Surrogate-model predictions for real and hypothetical materials (not first-principles results)

ML-r2SCAN meta-GGA run on Cu4MoRh3Pb4 (P42/mmc, No. 131) finished: incompressibility = 115 GPa
ML-r²SCAN+rVV10 run on NbPd3(112) on BaSnO3(110), fit 2 (remark: this method failed a lab check) finished: ideal work of separation = 2.5 J m⁻²
ML-r²SCAN+rVV10 run on TiC(100) on cubic TaN(100), fit 2 (remark: this method failed a lab check) finished: ideal work of separation = 3.2 J m⁻²
ML-r²SCAN+rVV10 run on Cu(111)/WSSe monolayer (S side down) finished: unrelaxed separation energy per unit area = 0.8 J m⁻²
ML-HSE06 hybrid DFT run on trirutile-type Li2GeF6 finished: predicted bandgap = 8.9 eV
ML-r²SCAN+rVV10 run on Sc2Se3(001) on RbSmSe2(10-14) (remark: this method failed a lab check) finished: ideal work of separation = 0.8 J m⁻²
ML-r²SCAN, with HSE06's ε∞ run on scheelite GdAsO4 finished: static k value = 13
ML-r2SCAN meta-GGA run on amorphous Si41B41P18 oxide (remark: a learned potential made the glass) finished: ε_s = 3.9
ML-BEEF-vdW, on RPBE's structures run on Rh2OsB2 (Pnnm, No. 58), (221) surface plane finished: BEEF-vdW oxygen adsorption energy E_ads = -0.5 eV
ML-r²SCAN with hybrid band edges run on amorphous La0.6Hf0.4O1.7/GaN stack (remark: a learned potential made the glass; this method failed a lab check) finished: barrier height for electrons going from GaN to La0.6Hf0.4O1.7 = 1.8 eV
ML-r²SCAN with HSE06 band edges run on YGaO3 (Pnma, No. 62), zinc on the yttrium site, in the growth that favours it most (remark: further charges may be stable) finished: defect formation energy with E_F halfway between the VBM and CBM = 0.7 eV
ML-HSE06 hybrid DFT run on Ba3SnGe3Se (C2/m, No. 12), arsenic on the selenium site (remark: further charges may be stable) finished: charge-state transition level (-/0) referenced to the VBM = 0.1 eV